According to ML-DFT (r2SCAN), the (100) facet of RuSeS in P2<sub>1</sub>3, no. 198 has a surface energy γ of 1.1 J m⁻².
At the ML-DFT (r2SCAN) level, AgInP2O7 in Pmmm shows a m<sub>e</sub>* of 0.5 mₑ.
At the ML-HSE06 with spin–orbit coupling level, the junction between AlAs<sub>1−x</sub>Sb<sub>x</sub> (x = 0.125) and Ge<sub>1−x</sub>Pd<sub>x</sub> (x = 0.0625) (substrate: GaAs(001)) (remark: this method failed a lab check) shows a valence band discontinuity ΔE<sub>v</sub> (positive if higher in AlAs<sub>0.875</sub>Sb<sub>0.125</sub>) of -1.0 eV.
At the ML-r²SCAN+rVV10 with HSE06 band edges level, a Pm-3m ruthenium aluminide (111) contact to F-43m aluminum antimonide (110) (remark: this method failed a lab check) shows an n-type Schottky barrier height of 0.9 eV.
At the ML-HSE06 with spin–orbit coupling level, the junction between In<sub>x</sub>Al<sub>1−x</sub>P (x = 0.875) and GaAs<sub>1−x</sub>Sb<sub>x</sub> (x = 0.5) (substrate: InP(001)) (remark: this method failed a lab check) shows a conduction band discontinuity ΔE<sub>c</sub> (positive if higher in GaAs<sub>0.5</sub>Sb<sub>0.5</sub>) of 0.0 eV.
At the ML-r²SCAN with HSE06 band edges level, a VNi<sub>3</sub> contact on AlGaN<sub>2</sub>(000-1) (remark: this method failed a lab check) shows an n-type Schottky barrier height of 2.0 eV.
At the ML-hybrid DFT (HSE06) level, SrGe<sub>3</sub>O<sub>8</sub> in C2/c, no. 15 shows an estimated band gap E<sub>g</sub> of 4.6 eV.
At the ML-DFT (r2SCAN) level, the alumina–crystalline Ag<sub>3</sub>Cu interface (remark: a learned potential made the glass) shows a work of adhesion W<sub>ad</sub> for rigid separation of 0.6 J m⁻².
According to ML-DFT (r2SCAN), the (110) facet of PbPt<sub>12</sub>In<sub>3</sub> in Im-3m, no. 229 has a workfunction of 4.7 eV.
According to ML-DFT (r2SCAN), Rh<sub>3</sub>SiPd<sub>4</sub> in Pm, no. 6 has an estimated band gap E<sub>g</sub> of 0.0 eV.
According to ML-r²SCAN+rVV10 with HSE06 band edges, a P-3m1 nickel ditelluride (0001) contact to F-43m aluminum antimonide (110) (remark: this method failed a lab check) has an n-type Schottky barrier height of 1.0 eV.
At the ML-DFT (r2SCAN) level, amorphous Fe<sub>0.55</sub>W<sub>0.18</sub>Co<sub>0.08</sub>P<sub>0.19</sub> (remark: a learned potential made the glass; the modulus is about 15% above a fully relaxed glass's) shows a tensile modulus of 163 GPa.
At the ML-r²SCAN, quasi-harmonic to first order level, Ca<sub>2</sub>MgAl<sub>3</sub>Zn<sub>4</sub>Ru in P4/mmm, no. 123 shows a direction-averaged linear expansion coefficient α<sub>L</sub>(300 K) computed with the r2SCAN functional of 15 ppm/°C.
According to ML-DFT (r2SCAN), Co<sub>3</sub>GaN in Pm-3m, no. 221 has a formation energy of -0.1 eV atom⁻¹.
According to ML-r²SCAN+rVV10, the (113) facet of Ba<sub>2</sub>As in Pmm2, no. 25 has a workfunction of 2.3 eV.
According to ML-hybrid DFT (HSE06), CoBr<sub>2</sub>·2H<sub>2</sub>O in C2/m, no. 12 has an estimated band gap E<sub>g</sub> of 4.0 eV.